Surrogate-model predictions

Compound  Theory  Remark  Work of separation [J/m²]
Fm-3m KCl(110) with a F-43m AgI(100) overlayer  ML-predicted r²SCAN+rVV10  -  0.3
I4/mcm Ta5Ge3(110) with a Pnma ZrGe(001) overlayer  ML-predicted r²SCAN+rVV10  -  3.3
Pnma PtSi(100) with an I41md NbAs(001) overlayer  ML-predicted r²SCAN+rVV10  -  3.6
Pnma BaCl2(001) with a Fm-3m Ac(111) overlayer  ML-predicted r²SCAN+rVV10  this method failed a lab check: work of separation  0.6
I-42d CdSnP2(100) with an I4mm Pb2ZrTiO6(110) [perovskite (100)] overlayer  ML-predicted r²SCAN+rVV10  -  0.6
Ru(0001) on SiO2(001) (α-cristobalite structure)  ML-predicted r²SCAN+rVV10  this method failed a lab check: a work of adhesion's change between two substrates  2.1
P21/c Co2Al9(101) with a P63/mmc Ti3SiC2(0001) overlayer  ML-predicted r²SCAN+rVV10  -  4.1
I4/mmm In(101) with a Cmce Ga(001) overlayer  ML-predicted r²SCAN+rVV10  -  1.1
Pnma Bi2S3(100) with a Fm-3m KCl(110) overlayer  ML-predicted r²SCAN+rVV10  -  0.3
F-43m HfPdSn(100) with a Fm-3m LiBr(100) overlayer  ML-predicted r²SCAN+rVV10  -  0.6
P-3m1 ZrTe2(0001) on Cmcm HfTe5(010)  ML-predicted r²SCAN+rVV10  -  0.2
Pm-3m ZrRu(100) on R-3 MgPSe3(0001)  ML-predicted r²SCAN+rVV10  this method failed a lab check: work of separation  3.1